Formula; Space group; System; Theory; Remark; Conduction band minimum below the vacuum level [eV]
ZnNi2Fe(PO4)3 (110); Imma, #74; from the bulk band edges; ML-HSE06; -; 4.8
LaBO3; Pnma; (001) surface, from the bulk band edges; ML-r2SCAN; -; 0.0
Al2TlAs24AuS13; I222; (011) surface, from the bulk band edges; ML-r2SCAN; -; 4.3
LaTaO4 (001); Pnc2, #30; from the bulk band edges; ML-HSE06; -; 2.6
SrW2O6 (001); C2/m, #12; from the bulk band edges; ML-HSE06; -; 0.8
Ni2InAlO5 (10-1); Cm, #8; from the bulk band edges; ML-HSE06; -; 3.2
BiAl(ScO3)2 (001); C2, #5; from the bulk band edges; ML-HSE06; -; 1.4
CaWO3 (100); P21/c, #14; from the bulk band edges; ML-r2SCAN+U; -; 2.2
Cs3B6H12S4Br (001); Cmmm, #65; from the bulk band edges; ML-r2SCAN; -; 1.2
SrS (111); Cmcm, #63; from the bulk band edges; ML-r2SCAN+rVV10; -; 1.9
AmLa3N4 (121); P2/c, #13; from the bulk band edges; ML-r2SCAN; -; 2.4
Ca2CdO3 (001); I4/mmm, #139; from the bulk band edges; ML-HSE06; -; 1.8
AgPS; Pnma; (101) surface, from the bulk band edges; ML-r2SCAN; -; 4.8
SrSnSb2; I-42d; (101) surface, from the bulk band edges; ML-HSE06; -; 3.0
KTmS2 (01-12); R-3m, #166; from the bulk band edges; ML-r2SCAN+rVV10; 4f levels left out; 2.3
CdTaO3 (102); P-1, #2; from the bulk band edges; ML-r2SCAN; -; 3.9
Zn3BeTe4 (110); I-42m, #121; from the bulk band edges; ML-HSE06; -; 2.9
CeYPaO6; P3m1; (01-12) surface, from the bulk band edges; ML-r2SCAN; -; 4.2
AgZn2GaS4; I-42m; (001) surface, from the bulk band edges; ML-r2SCAN; -; 3.7
Ba2SrZrH2O4 (010); P2/c, #13; from the bulk band edges; ML-r2SCAN; -; 0.2
C7H6FNS; P-1; (011) surface, from the bulk band edges; ML-r2SCAN+rVV10; -; 2.7
ordered Mg0.2Hg0.8S (132); I-4, #82; from the bulk band edges; ML-r2SCAN+rVV10; -; 5.6
Cs3CoI5 (101); I4/mcm, #140; from the bulk band edges; ML-r2SCAN+U+rVV10; -; 3.7
BaSnS3; C2/c; (001) surface, from the bulk band edges; ML-HSE06; -; 3.9
Fe2ErP3O12; P63/m; (0001) surface, from the bulk band edges; ML-HSE06; 4f levels left out; 3.6
CaSc2O4 (100); Pnma, #62; from the bulk band edges; ML-r2SCAN; -; 0.5
InAl7N8; Cm; (40-1) surface, from the bulk band edges; ML-r2SCAN; -; 2.2
LaSc2BP2O3 (11-3); P-1, #2; from the bulk band edges; ML-HSE06; -; 3.1
BiHgO2I (001); P4mm, #99; from the bulk band edges; ML-r2SCAN; -; 5.2
HgSb2 (110); Pna21, #33; from the bulk band edges; ML-r2SCAN+rVV10; -; 3.9
Mn3TiO4F2 (010); Pnma, #62; from the bulk band edges; ML-HSE06; -; 2.5
Ba4PtO6 (01-12); R-3c, #167; from the bulk band edges; ML-HSE06; -; -0.3